At the ML-r2SCAN+rVV10 with HSE06 band edges level, Nb2O5 (100) (C2/c)/BiVO4 (11-1) (C2/c) shows a valence offset (film less substrate) of -1.12 eV.

At the ML-r2SCAN+rVV10 with HSE06 band edges level, SnS2 (0001) (P-3m1)/BaSnO3 (100) (Pm-3m) shows a valence offset (film less substrate) of -0.88 eV.

At the ML-r2SCAN+rVV10 with HSE06 band edges level, KZnF3 (110) (Pm-3m)/YCuO2 (11-20) (P6_3/mmc) shows a valence offset (film less substrate) of -3.27 eV.

According to ML-r2SCAN+rVV10 with HSE06 band edges, Pm-3m Na3OCl(110) on Fm-3m SrO(100) has a valence offset (film less substrate) of 0.24 eV.

At the ML-r2SCAN+rVV10 with HSE06 band edges level, GeO2 (110) (P4_2/mnm)/MgI2 (0001) (P-3m1) shows a valence offset (film less substrate) of -2.75 eV.

At the ML-r2SCAN+rVV10 with HSE06 band edges level, HfGeO4 (001) (I4_1/a)/TeO2 (101) (P4_12_12) shows a valence offset (film less substrate) of -1.30 eV.

According to ML-r2SCAN+rVV10 with HSE06 band edges, R-3m RbDyS2(0001) on Fm-3m HfO2(111) (remark: 4f levels left out) has a valence offset (film less substrate) of 4.88 eV.

At the ML-r2SCAN+rVV10 with HSE06 band edges level, Sr2Nb2O7 (010) (Cmc2_1)/InGaAs2 (001) (P-4m2) [zincblende (100)], fit 2 shows a valence offset (film less substrate) of -3.71 eV.

According to ML-r2SCAN+rVV10 with HSE06 band edges, F-43m GaP(110) on Fm-3m NaI(110) has a valence offset (film less substrate) of 1.38 eV.

At the ML-r2SCAN+rVV10 with HSE06 band edges level, LiI (110) (Fm-3m)/KTbS2 (0001) (R-3m) (remark: 4f levels left out) shows a valence offset (film less substrate) of -3.02 eV.

At the ML-r2SCAN+rVV10 with HSE06 band edges level, K2PtS2 (011) (Immm)/K2Te (110) (Fm-3m) shows a valence offset (film less substrate) of 0.37 eV.

According to ML-r2SCAN+rVV10 with HSE06 band edges, Rb2Se3 (110) (Cmc2_1)/SrCaSi (100) (Pnma) has a valence offset (film less substrate) of -1.19 eV.

At the ML-r2SCAN+rVV10 with HSE06 band edges level, R3m ZrCl2(0001) on P42/mnm TiO2(110) shows a valence offset (film less substrate) of 2.92 eV.

According to ML-r2SCAN+rVV10 with HSE06 band edges, R-3c In5Cl9(10-11) on Fd-3m Si(100), fit 4 has a valence offset (film less substrate) of -2.08 eV.

At the ML-r2SCAN+rVV10 with HSE06 band edges level, ScBO3 (10-11) (R-3c)/WS2 (0001) (P6_3/mmc) shows a valence offset (film less substrate) of -2.32 eV.

At the ML-r2SCAN+rVV10 with HSE06 band edges level, La2Sn2O7 (100) (Fd-3m)/HgCdTe2 (001) (P-4m2) [zincblende (100)] shows a valence offset (film less substrate) of -2.04 eV.

At the ML-r2SCAN+rVV10 with HSE06 band edges level, P63mc CdS(10-10) on C2/m In2Si2O7(110) shows a valence offset (film less substrate) of 2.10 eV.

At the ML-r2SCAN+rVV10 with HSE06 band edges level, F-43m YPtSb(110) on Pm-3m TlCl(110), fit 3 shows a valence offset (film less substrate) of 2.51 eV.

At the ML-r2SCAN+rVV10 with HSE06 band edges level, Na2Te (111) (Fm-3m)/Nb2Se9 (010) (P-1) shows a valence offset (film less substrate) of 0.02 eV.

At the ML-r2SCAN+rVV10 with HSE06 band edges level, ZrO2 (110) (Fm-3m)/ScNiBi (110) (F-43m), fit 2 shows a valence offset (film less substrate) of -4.40 eV.

According to ML-r2SCAN+rVV10 with HSE06 band edges, Cs2TeCl6 (110) (Fm-3m)/ZnGeAs2 (100) (I-42d) has a valence offset (film less substrate) of -2.31 eV.

According to ML-r2SCAN+rVV10 with HSE06 band edges, TeO2 (100) (P4_12_12)/Ba3SiO5 (001) (I4/mcm) has a valence offset (film less substrate) of -1.24 eV.

At the ML-r2SCAN+rVV10 with HSE06 band edges level, ThOS (001) (P4/nmm)/IrF3 (11-20) (R-3c) shows a valence offset (film less substrate) of -0.43 eV.

At the ML-r2SCAN+rVV10 with HSE06 band edges level, RuSi (100) (P2_13)/BaTiO3 (100) (P4mm) shows a valence offset (film less substrate) of 2.79 eV.